A fitted model's guesses (not first-principles results)

1. cubic In1 Sb8 Si24 (Fd-3m): ML-DFT (PBEsol) bulk modulus 57 GPa
2. In0.4375Ga0.5625Sb/Hg0.6875Cd0.3125S on GaAs(001): ML-HSE06+SOC (remark: this method failed a lab check) electron barrier from the first layer into the second -0.87 eV
3. silicon magnesium titanium oxynitride glass (Mg/(Si+Mg+Ti) = 0.4, Ti/(Si+Mg+Ti) = 0.06, N/(N+O) = 0.28): an ML model of a learned potential density 2.78 g/cm³
4. Ba24Hf5RuO36 (P-3), (11-20) surface: ML-DFT (r2SCAN) ionization energy 2.05 eV
5. monolayer HfSe2 on Ru(10-11): ML-r2SCAN+rVV10 unrelaxed work of separation 1.45 J/m²
6. rhombohedral Cl1 Cs1 O3 (R3m): ML-DFT (r2SCAN) static dielectric constant 5.13
7. Ni3Pt3Ga2 (Pmmm): ML-DFT (r2SCAN) formation energy -0.41 eV/atom
8. WSSe monolayer (S side down)/Ni (111) interface: ML-r2SCAN+rVV10 unrelaxed work of separation 1.26 J/m²